La$_{2}$Nb$_{5}$Ni$_{2}$SbAs$_{5}$(11$\bar{2}$1) (P$\bar{6}$m2, no. 187) was studied in ML-r²SCAN+rVV10, where its γ$_{surf}$ equals 1.58 J m-2.

Zn7La8Mg9 (R-3m) was studied in ML-r²SCAN, quasi-harmonic to first order, where its average linear CTE at room temperature (r2SCAN) equals 16.1 ×10⁻⁶ K⁻¹.

Within ML-DFT-r2SCAN, Ti$_{5}$Ni$_{4}$Ir (I4/mcm, no. 140) is found to have a modulus of rigidity (G) of 46.5 GPa.

Within ML-r²SCAN+rVV10, Y$_{2}$AlGe$_{4}$B$_{2}$As$_{3}$ (I$\bar{4}$2d, no. 122) is found to have a K$_{0}$ of 90 GPa.

the Fm$\bar{3}$m TiC(100)/Fm$\bar{3}$m RbCl(100) interface was studied in ML-r²SCAN+rVV10 with HSE06 band edges (remark: this method failed a lab check), where its electron barrier height equals 2.94 eV.

Fe/Ni site exchange in NiFeF$_{4}$ (C2/c, no. 15) (charge: 0) was studied in ML-r²SCAN+U, where its formation energy of a pair of neighbouring anti-site defects equals 0.31 eV.

Within ML-r²SCAN+U, Ca$_{8}$Gd$_{3}$InGa$_{4}$Fe$_{8}$O$_{32}$ (P$\bar{1}$, no. 2) is found to have an effective mass of electrons of 11.5 m0.

Within ML-r²SCAN with HSE06's shift, a-Ga$_{84}$Te$_{16}$ (remark: a learned potential made the glass; this method failed a lab check) is found to have an estimated Tauc band gap of 0.78 eV.

Within ML-DFT-r2SCAN, BaW/a-Al$_{2}$O$_{3}$ (remark: a learned potential made the glass) is found to have a work per unit area to separate the interface without relaxation of 2.08 J m-2.

Within ML-r²SCAN+rVV10, K$_{2}$Cd$_{3}$F$_{8}$(10$\bar{1}$7) (R$\bar{3}$m, no. 166) is found to have a γ$_{surf}$ of 0.40 J m-2.

Within ML-r²SCAN+rVV10, Pm$\bar{3}$m SrMg(110) on a Pm$\bar{3}$m RuAl(110) substrate (remark: this method failed a lab check) is found to have a work per unit area to separate the interface into two free surfaces of 2.44 J m-2.

Within ML-r²SCAN+rVV10 with HSE06 band edges, P$\bar{3}$1m SrSb$_{2}$O$_{6}$(11$\bar{2}$0) with a Cmce KO(110) overlayer is found to have a VBO (KO relative to SrSb$_{2}$O$_{6}$) of 2.43 eV.

The (100) surface of TiMnCoSn (F-43m) was studied in ML-DFT-r2SCAN, where its WF equals 3.81 eV.

the Si$_{0.25}$Ge$_{0.6875}$Sn$_{0.0625}$/Si$_{1-x}$Ge$_{x}$ (x = 0.53125) heterojunction on Si(001) was studied in ML-HSE06+SOC (remark: this method failed a lab check), where its CBO (Si$_{0.46875}$Ge$_{0.53125}$ relative to Si$_{0.25}$Ge$_{0.6875}$Sn$_{0.0625}$) equals -0.05 eV.

LaCo$_{2}$(211) (Fd$\bar{3}$m, no. 227) was studied in ML-DFT-r2SCAN, where its γ$_{surf}$ equals 0.96 J m-2.

a TiN(001)/TiC(001) stack was studied in ML-r²SCAN+rVV10 (remark: this method failed a lab check), where its reversible work per unit area to separate the interface into two free surfaces equals 1.51 J m-2.

Within ML-DFT-r2SCAN, Cs$_{2}$RbNa$_{6}$F$_{9}$ (I4/mmm, no. 139) is found to have an effective mass of electrons of 0.52 m0.

Na3V5O14 (P-1) was studied in ML-r²SCAN+rVV10, where its K$_{0}$ equals 51.3 GPa.

Within ML-r²SCAN+rVV10, MoTe$_{2}$ monolayer/Ti$_{2}$CCl$_{2}$ is found to have an energy per unit area to separate the interface into unrelaxed slabs of 0.27 J m-2.

Cu2CdGe5S12 (I-4) was studied in ML-DFT-r2SCAN, where its m$_{h}$ equals 2.48 m0.

Within ML-r²SCAN+rVV10 with HSE06 band edges, R$\bar{3}$m CuAlO$_{2}$(01$\bar{1}$2) with a P$\bar{4}$3m Cu$_{3}$NbS$_{4}$(110) overlayer is found to have a VBO (Cu$_{3}$NbS$_{4}$ relative to CuAlO$_{2}$) of 0.48 eV.

BeGa2Se2S2 (P1) was studied in ML-DFT-r2SCAN (remark: without LO-TO splitting), where its top zone-centre optical mode equals 535 cm⁻¹.

Within ML-r²SCAN+D3, a-As$_{38}$Te$_{53}$S$_{9}$ (remark: a learned potential made the glass) is found to have an energy of formation per atom of 0.10 eV/atom.

Within ML-r²SCAN+rVV10, amorphous Al48La26Sr26 oxide (remark: a learned potential made the glass) is found to have a mass density (ρ) of 4.42 g/cm³.